Task: estimate the ML-r2SCAN+rVV10 result for PuNi2Ga(001) surface in Pmma.
Answer: work function Φ 3.61 eV

Q: What does ML-r2SCAN give for Ge2Hf2C3(110) surface in P42nm?
A: The work function Φ is 4.03 eV.